Task: estimate the ML-r2SCAN result for tetragonal MgInS4 [P-4, no. 81].
Answer: ΔE_f -0.72 eV atom⁻¹

Q: What does ML-r2SCAN+U give for Rb2Co2PaO6 [Cm]?
A: The average electron effective mass is 13.0 m_e.

Task: estimate the ML-r2SCAN result for monoclinic CaTiSiO5 (0 1 1) [C2/c, no. 15] (from the bulk band edges).
Answer: ionization potential (IP) 7.60 eV

Task: estimate the ML-r2SCAN result for rhombohedral Y2Ir3Ge [R-3m, no. 166].
Answer: ħω_p 4.32 eV